Estimates only: a machine-learned model predicted what each named method would give, and no value below is a calculation or measurement. Some random noise has been added.

The ML-predicted HSE06 value of the pair dissociation energy (energy needed to split the neutral pair into isolated neutral defects) for Mg substituting for Zn as a nearest neighbour of one F atom in place of a host Te atom in ZnTe (F-43m) is 1.08 eV.
Note that the ML-predicted r2SCAN+rVV10 work of separation (relaxed, with the impurity staying on whichever surface gives the lower energy) for Sn(100) on Ti-ended Ti5Si3(0001) (Mn5Si3 structure) with 12.5 S atoms per square nanometre trapped beneath the film (remark: this method has passed no lab check, and failed one on pairs that react) is 0.7 J/m2.
If you need the dopant segregation energy (positive if the dopant prefers the semiconductor interior to every interface site) for PdBi2 on SiGe(110) with a single Se atom replacing Si at the interface (remark: an idealized interface), ML-predicted r2SCAN gives about -2.16 eV.
ML-predicted r2SCAN puts the bulk-to-interface segregation energy for interstitial Cu at the buried interface of Sc5Si3-covered Si(111) (remark: an idealized interface) at about -1.6 eV.
In the ML-predicted r2SCAN description of the Mg_Ge substitutional defect at the buried interface of ScGe (CrB type)-covered Ge(111) (remark: an idealized interface), the segregation energy per dopant atom is -1.16 eV.
